Formula & Space group & System & Method & Result \\
\hline
Sr3Ge2O7 & Fmm2 & at 300 K & ML-DFT (r2SCAN) & median lifetime of heat-carrying phonons 7.0 ps \\
F-43m GaSb(110) on R-3m Sb2Te2Se(0001) & - & - & ML-r2SCAN+rVV10 & closest atomic contact across the interface 3.56 Å \\